Estimated by a model fitted to DFT

Crystal; Method; Work of separation (WoS) [J m⁻²]
cubic ErMg(110)/cubic Al(111) stack; surrogate r2SCAN+rVV10; 2.26